# Values estimated by a neural network for known or invented materials

When Sr$_6$Ca$_4$Bi$_{15}$H$_{20}$N$_{15}$ (#12) is calculated with ML-r²SCAN, without spin-orbit coupling, over all directions, the average electron effective mass is 0.3 m0.
We ran ML-r²SCAN+rVV10 on a tetragonal Ta$_2$Si(112)/rock-salt NdSb(100) stack (remark: this method failed a lab check) and found that its work of separation is 2.1 J m-2.
We ran ML-r2SCAN meta-GGA on Ca$_3$Ga$_2$O$_6$(111) surface (#14) and found that its IP is 5.3 eV.
We ran ML-HSE06 + SOC on the junction between AlAs$_{0.125}$Sb$_{0.875}$ and In$_{0.6875}$Al$_{0.3125}$As$_{0.375}$Sb$_{0.625}$ on AlSb(001) (remark: this method failed a lab check) and found that its conduction band offset ΔE$_c$ (positive if lower in AlAs$_{0.125}$Sb$_{0.875}$) is -0.6 eV.
We ran ML-r2SCAN meta-GGA on Ca2Er7Al7Tl14 (P-6m2) and found that its elastic shear modulus is 32 GPa.
When melt-quenched amorphous Te-As-Sb (27 at.% As and 14 at.% Sb, balance Te) is calculated with ML-r²SCAN+D3 (remark: a learned potential made the glass), the per-atom formation energy is 0.1 eV per atom.
When the junction between YLuO$_3$ and AgTa$_{0.25}$Sb$_{0.75}$O$_3$ on SrZrO$_3$(001) is calculated with an ML model of a dielectric-dependent hybrid + SOC (remark: this method failed a lab check), the valence band offset ΔE$_v$ (positive if lower in AgTa$_{0.25}$Sb$_{0.75}$O$_3$) is -0.1 eV.
When ScP on diamond(001) is calculated with ML-r2SCAN meta-GGA, the interfacial energy per unit area (γ$_{int}$) is 4.2 J m-2.
When V$_4$As$_2$H$_{27}$N$_3$O$_{24}$ (#62) is calculated with ML-r²SCAN+rVV10, the hole mass is 24 m0.
When orthorhombic NiSi(001) deposited on hexagonal MnTe(10-12) is calculated with ML-r²SCAN+rVV10 with HSE06 band edges (remark: this method failed a lab check), the Φ$_{Bn}$ is 0.7 eV.
We ran ML-r²SCAN, quasi-harmonic to first order on Gd$_2$Ca$_7$ (#166) and found that its r2SCAN-calculated average linear thermal expansivity at room temperature is 17 10⁻⁶/K.
We ran an ML model of a dielectric-dependent hybrid + SOC on LaGaO3/PbHf0.75Ti0.25O3 on KTaO3(001) (remark: this method failed a lab check) and found that its valence band offset ΔE$_v$ (positive if lower in PbHf$_{0.75}$Ti$_{0.25}$O$_3$) is -0.9 eV.
We ran ML-r²SCAN+rVV10 on NdGaSe$_2$(011) surface (#11) (remark: 4f levels left out) and found that its IP is 4.8 eV.
When Dy$_5$S$_4$(10-110) surface (#166) is calculated with ML-RPBE, the RPBE-calculated hydrogen adsorption energy ΔE_H* is -0.7 eV.
When the junction between Zn$_{0.3125}$Cd$_{0.6875}$Se and GaAs$_{0.1875}$Sb$_{0.8125}$ on InP(001) is calculated with ML-HSE06 + SOC (remark: this method failed a lab check), the valence band offset ΔE$_v$ (positive if lower in GaAs$_{0.1875}$Sb$_{0.8125}$) is -1.5 eV.
We ran ML-r²SCAN+rVV10 on YCdSbSe(130) surface (#12) and found that its surface energy is 0.6 J m-2.
When AgBeInTe$_3$ (#20) is calculated with ML-DD-r²SCANH with spin-orbit coupling, the estimated E$_{gap}$ is 1.7 eV.
When HfZn2In9Te9Pd6 (Amm2) is calculated with ML-r²SCAN+rVV10, the bulk modulus B$_0$ is 67 GPa.
When Sr$_3$Pd$_8$Bi (#160) is calculated with ML-r2SCAN meta-GGA, the formation energy is -0.5 eV per atom.
We ran ML-r²SCAN+rVV10 on Ca$_6$Br$_5$Cl$_7$ (#38) and found that its average electron effective mass is 0.9 m0.
We ran ML-HSE06 + SOC on the junction between MgSe$_{0.125}$Te$_{0.875}$ and Hg$_{0.5}$Mg$_{0.5}$S$_{0.125}$Se$_{0.125}$Te$_{0.75}$ on MgTe(001) (remark: this method failed a lab check) and found that its valence band offset ΔE$_v$ (positive if lower in Hg$_{0.5}$Mg$_{0.5}$S$_{0.125}$Se$_{0.125}$Te$_{0.75}$) is -0.5 eV.
When Zr$_2$Al$_2$In(100) surface (#127) is calculated with ML-r2SCAN meta-GGA, the vacuum work function is 4.0 eV.
We ran ML-r²SCAN+rVV10 on K$_3$RbTlAg$_3$Br$_{10}$ (#13) and found that its hole mass is 1.2 m0.
When Sc$_3$TaO$_7$ (#2) is calculated with ML-r2SCAN meta-GGA, the hole mass is 2.7 m0.
When $\mathrm{Br_{O}}$ in BaTi$_2$O$_5$ (#62) is calculated with ML-r²SCAN with HSE06 band edges (remark: further charges may be stable), the (+/0) defect level above the top of the valence band is 3.9 eV.
We ran ML-r²SCAN+rVV10 on Ca$_2$TaN$_2$ (#194) and found that its bulk modulus B$_0$ is 80 GPa.
When MgSn$_6$Ge$_7$Se$_{14}$(10-14) surface (#146) is calculated with ML-r²SCAN+rVV10, the surface energy is 0.4 J m-2.
When the (0001) surface of ScGeSe3 (R-3) (from the bulk band edges) is calculated with ML-HSE06 hybrid DFT, the IP is 6.6 eV.
We ran ML-HSE06 + SOC on the junction between In$_{0.25}$Ga$_{0.75}$As$_{0.125}$Sb$_{0.875}$ and Al$_{0.6875}$Ga$_{0.3125}$Sb on GaSb(001) (remark: this method failed a lab check) and found that its conduction band offset ΔE$_c$ (positive if lower in In$_{0.25}$Ga$_{0.75}$As$_{0.125}$Sb$_{0.875}$) is 0.7 eV.
When Cs$_3$Ga$_4$Pd$_8$Au$_9$ (#38) is calculated with ML-r2SCAN meta-GGA, the bulk modulus B$_0$ is 44 GPa.
We ran ML-r2SCAN meta-GGA on SrCa$_2$F$_6$ (#139) and found that its low-frequency dielectric constant is 7.
We ran ML-r2SCAN meta-GGA on a-SiO$_2$/a-HfO$_2$ (oxide layer: 75% Ta + 25% Al) (remark: a learned potential made the glass; this method failed a lab check; the HfO2 is largely crystalline) and found that its threshold voltage shift is -0.03 V.